Machine-learning estimates for real and hypothetical materials.

We ran ML-r2SCAN+rVV10 with HSE06 band edges on a fcc Ag(100) contact to cubic Li<sub>2</sub>Te(111), coincidence cell 2 (remark: this method failed a lab check) and found that its n-type barrier height is 1.20 eV.

When amorphous Bi<sub>0.87</sub>Ta<sub>0.13</sub>O<sub>1.63</sub> is calculated with ML-r2SCAN with HSE06's shift (remark: a learned potential made the glass; this method failed a lab check), the estimated Tauc gap is 3.21 eV.

We ran ML-r2SCAN+rVV10 on amorphous Ti$_{0.56}$Hf$_{0.34}$Si$_{0.1}$O$_x$ (remark: a learned potential made the glass) and found that its density (d) is 5.72 g/cm3.

When the (100) surface of Cs2SnZnCl6 (Fm-3m) is calculated with ML-r2SCAN, the E<sub>vac</sub> − E<sub>VBM</sub> is 5.14 eV.

We ran ML-r2SCAN+rVV10 on Zr(0001) on a TaC(001) substrate (remark: this method failed a lab check) and found that its work of separation is 3.61 J/m2.

When Ba<sub>2</sub>Sr (Fmmm) is calculated with ML-r2SCAN, the bulk elastic modulus is 9.4 GPa.

We ran ML-r2SCAN+rVV10 with HSE06 band edges on Tl(0001) on a MgF<sub>2</sub>(110) substrate and found that its n-type barrier height is 2.09 eV.

We ran ML-r2SCAN+rVV10 with HSE06 band edges on monolayer WSSe (Se side down) supported on PdTe<sub>2</sub> (remark: this method failed a lab check) and found that its n-type barrier height is 1.37 eV.